Neural-network predictions for materials that may not exist (not simulated directly)

According to ML-r2SCAN meta-GGA, MgMoZn₆ (space group P4/mmm, no. 123) has an estimated energy gap of 0.00 eV.

According to ML-r2SCAN meta-GGA, CaSn(AsO₄)₂ (space group C2/c, no. 15) has an electronic dielectric constant of 3.21.

According to ML-r2SCAN meta-GGA, Fe₀.₆₇Zr₀.₁₆Ge₀.₀₆C₀.₁₁ glass (remark: a learned potential made the glass; the modulus is about 15% above a fully relaxed glass's) has a modulus of elasticity in tension of 130 GPa.

At the ML-HSE06 hybrid DFT level, InMo₂O₄ (space group P-1, no. 2) shows an estimated energy gap of 0.12 eV.

According to ML-r²SCAN+rVV10, beryllium aluminate (100) (olivine type) covered by lanthanum (111) (remark: this method failed a lab check) has a work of separation (WoS) of 2.03 J m⁻².

According to ML-r²SCAN+rVV10, Ag₀.₁₇Te₀.₃₉Se₀.₄₄ glass (remark: a learned potential made the glass) has a modulus of elasticity in tension of 25.4 GPa.

According to ML-r2SCAN meta-GGA, CaZn₆Si₂ (space group P4/mmm, no. 123) has an estimated energy gap of 0.00 eV.

According to ML-HSE06 hybrid DFT, the Cu₂BeSiTe₄ (105) surface (space group I-4, no. 82) (from the bulk band edges) has an IP of 5.27 eV.

According to ML-HSE06 on a learned potential's paths, Agᵢ diffusion in AgMg₂AlSe₄ (space group I-42m, no. 121) (ion charge: 1, path: the easiest) has an activation barrier for hopping of 0.19 eV.

At the ML-r2SCAN meta-GGA level, Mn₃Ir₂Rh₂Cl₃O₆ (space group R-3m, no. 166) shows an estimated energy gap of 0.98 eV.

At the ML-r²SCAN+rVV10 with HSE06 band edges level, the neodymium (0001) [P6₃/mmc]/ScAlN₂ (110) [Pmc2₁] [wurtzite (10-10)] interface, lattice match 2 (remark: this method failed a lab check; 4f levels left out) shows an n-SBH of 1.40 eV.

According to ML-r2SCAN meta-GGA, Cr₃Mo₃C₂Se₄ (space group Cc, no. 9) has a plasma frequency of 0.91 eV.

According to ML-r²SCAN with HSE06's shift, Si₀.₃₇Te₀.₂₆Se₀.₃₇ glass (remark: a learned potential made the glass; this method failed a lab check) has an estimated optical band gap (Tauc) of 1.80 eV.

According to ML-r2SCAN meta-GGA, Li₅Te₂Br (space group Imm2, no. 44) has a m_h* of 0.94 mₑ.

At the ML-HSE06 hybrid DFT level, amorphous Pb9Si5S62Se24 (remark: a learned potential made the glass) shows an estimated band gap excluding tail states of 2.29 eV.

According to ML-r2SCAN meta-GGA, Ba2PtMn3 (space group Pmm2) has a plasma frequency of 2.22 eV.

According to ML-HSE06 hybrid DFT, Mg on Y's site in YCuSe2 (space group C2/m) (remark: further charges may be stable) has a (0/-1) CTL above the VBM of 0.01 eV.

According to ML-r2SCAN meta-GGA, Ni2Zn3In (space group P6/mmm) has a modulus of rigidity of 50 GPa.

According to ML-r2SCAN meta-GGA, the CsMgAs (001) surface (space group P4/nmm, no. 129) has an IP of 1.50 eV.

According to ML-r2SCAN meta-GGA, the Co₂RhAl₄ (112) surface (space group I4/mmm, no. 139) has a surface energy per unit area of 2.00 J m⁻².

At the ML-r²SCAN+rVV10 with HSE06 band edges level, the silver bromide (100) [Fm-3m]/Lu₂WO₆ (100) [P2/c] heterojunction shows a valence band offset E_v(AgBr) − E_v(Lu₂WO₆) of 2.10 eV.

According to ML-r2SCAN meta-GGA, vanadium in cobalt at 450 K has a ΔG_seg (bulk → GB) of -0.19 eV.

At the ML-HSE06 hybrid DFT level, Au on Y's site in Y3O4Br (space group Cmcm) (remark: further charges may be stable) shows a (0/-1) CTL above the VBM of 2.03 eV.

According to ML-r2SCAN meta-GGA, the Ga₂AsP (110)–NbIr interface has a specific interfacial energy of 0.85 J m⁻².